{"formula": "BaO2", "sg": "I4/m, No. 87", "xc": "ML-r²SCAN", "r2SCAN high-frequency relative permittivity": 3.37}
{"formula": "Hf4Cu8Te8S5", "sg": "I-42m", "xc": "ML-r²SCAN", "r2SCAN high-frequency relative permittivity": 7.85}
{"formula": "NaTlSO4", "sg": "P31c, No. 159", "xc": "ML-HSE", "high-frequency dielectric constant": 2.71}
{"formula": "Cs2SeO3", "sg": "P321, No. 150", "xc": "ML-r2SCAN and r2SCAN+rVV10", "high-frequency dielectric constant": 2.72}